A fitted model's guesses for known or invented materials.

ML-DFT-r2SCAN run on RhSnS (space group P2₁3), Rh/Sn site exchange, charge: 0 finished: site-exchange energy for two neighboring atoms = 3.5 eV
ML-DFT-r2SCAN run on BaDy₂PdO₅ (space group Pbcm), Ba/Dy site exchange, charge: 0 finished: site-exchange energy for two neighboring atoms = 2.3 eV
ML-DFT-r2SCAN run on Ti₂Ge₃Si (space group Pmma), Ge/Si site exchange, charge: 0 finished: site-exchange energy for two neighboring atoms = -0.1 eV
ML-DFT-r2SCAN run on La4Rh2Ga (space group Cc), La and Rh on each other's sites, charge: 0 finished: site-exchange energy for two neighboring atoms = 2.6 eV
ML-DFT-r2SCAN run on YPb₂ (space group Cmcm), Y/Pb site exchange, charge: 0 finished: site-exchange energy for two neighboring atoms = 1.7 eV
ML-r2SCAN+U run on Ba₃As₂O₆ (space group P1̄), As/Ba site exchange, charge: 0 finished: site-exchange energy for two neighboring atoms = 3.4 eV
ML-r2SCAN+U run on CaLaFeTaO₆ (space group Pc), Fe/Ta site exchange, charge: 0 finished: site-exchange energy for two neighboring atoms = 1.0 eV
ML-DFT-r2SCAN run on CrIr (space group P4/mmm), Ir/Cr site exchange, charge: 0 finished: site-exchange energy for two neighboring atoms = 1.2 eV